Machine-learning estimates, not calculations

{"compound": "tetragonal TaRu(110) covered by hexagonal Nb2AlC(0001)", "method": "ML-r²SCAN+rVV10", "ideal work of separation [J m⁻²]": 5.3}